Rough figures, taken from calculations and perturbed at random

Formula & Symmetry & System & Theory & Remark & Result \\
\hline
wurtzite gallium(III) nitride & P6$_3$mc & beryllium–fluorine complex (Be$_\text{Ga}$–F$_\text{i}$) & approximate HSE & Be_Ga–F_i can rearrange into a lower defect; F_i can rearrange into a lower defect & binding energy for Be$_\text{Ga}$′ + F$_\text{i}^{×}$ -> (Be$_\text{Ga}$–F$_\text{i}$)′ (> 0 is attractive) 1.02 eV \\
orthorhombic yttrium trifluoride & - & migration of the chromium interstitial, charge state +3, unpaired electrons: 3 & approximate r²SCAN & The lowest form's or the saddle's largest moves, in the smaller cell and then in HSE06, add up to over 0.8 Å, so HSE06's value is less sure & migration energy barrier along the [0 1 0] direction 2.2 eV \\
2H-tungsten disulphide & P6$_3$/mmc & carbon–carbon complex (CS–CS) & approximate HSE & - & binding energy for C$_\text{S}^{×}$ + C$_\text{S}^{×}$ -> (C$_\text{S}$–C$_\text{S}$)$^{×}$ (> 0 is attractive) 0.5 eV \\
w-aluminum nitride & - & zirconium–nitrogen complex (Zr$_\text{Al}$–N$_\text{i}$) & approximate HSE & - & binding energy for Zr$_\text{Al}^{•}$ + N$_\text{i}^{×}$ -> (Zr$_\text{Al}$–N$_\text{i}$)$^{•}$ (> 0 is attractive) 0.97 eV \\
alpha-quartz silicon dioxide & P3$_2$21 & carbon–vacancy complex (CSi–VSi) & approximate HSE & C_Si–v_Si(-2) has rearranged away from the named sites; the host may rearrange around C_Si–v_Si(-2); C_Si–v_Si(-2) may not be converged; C_Si–v_Si(-3) may not be converged; C_Si–v_Si can rearrange into a lower defect & (2-/3-) CTL above the VBM 5.74 eV \\
β-Si3N4 & P63/m & C on Si's site next to Ge on Si's site & approximate HSE & - & binding energy for C$_\text{Si}^{×}$ + Ge$_\text{Si}^{×}$ -> (C$_\text{Si}$–Ge$_\text{Si}$)$^{×}$ (> 0 is attractive) -0.07 eV \\
m-zirconium dioxide & - & carbon–strontium complex (CO–SrZr) & approximate HSE & - & (1-/2-) CTL above the VBM 3.67 eV \\
4H-SiC & P63mc & S on C's site next to a vacancy of Si & approximate HSE & S_C–v_Si can rearrange into a lower defect; v_Si can rearrange into a lower defect & binding energy for S$_\text{C}^{••}$ + v$_\text{Si}$′ -> (S$_\text{C}$–v$_\text{Si}$)$^{•}$ (> 0 is attractive) 3.79 eV \\
m-hafnia & - & niobium–vacancy complex (NbHf–VHf) & approximate HSE & Nb_Hf–v_Hf(-4) may not be converged; Nb_Hf–v_Hf can rearrange into a lower defect & (3-/4-) CTL above the VBM 4.31 eV \\
anatase titania & - & migration of the ruthenium interstitial, charge state +4, unpaired electrons: 2 & approximate HSE & - & 3D migration barrier 1.55 eV \\
carbon (C) & Fd$\bar{3}$m & nitrogen–phosphorus complex (NC–PC) & approximate HSE & - & (2+/1+) CTL above the VBM 1.55 eV \\
bixbyite In2O3 & Ia-3 & Mg on In's site next to N on O's site & approximate HSE & the host may rearrange around Mg_In–N_O(+4) & (4+/2+) CTL above the VBM 1.51 eV \\
α-germanium & - & bismuth–indium complex (BiGe–InGe) & approximate HSE & - & binding energy for neutral defects (> 0 is attractive) 1.09 eV \\
cubic gallium(III) arsenide & - & arsenic–zinc complex (AsGa–ZnGa) & approximate HSE & - & binding energy for As$_\text{Ga}^{••}$ + Zn$_\text{Ga}$′ -> (As$_\text{Ga}$–Zn$_\text{Ga}$)$^{•}$ (> 0 is attractive) 0.59 eV \\
HZO (HfZrO$_4$) & Pc & hafnium vacancy defect (VHf), ordered arrangement of the alloy atoms & approximate HSE & the host may rearrange around v_Hf(-1); v_Hf can rearrange into a lower defect & (1-/2-) CTL above the VBM 1.54 eV \\
theta-aluminum oxide & - & fluorine–magnesium complex (FO–MgAl) & approximate HSE & - & binding energy for F$_\text{O}^{•}$ + Mg$_\text{Al}^{×}$ -> (F$_\text{O}$–Mg$_\text{Al}$)$^{•}$ (> 0 is attractive) 0.35 eV \\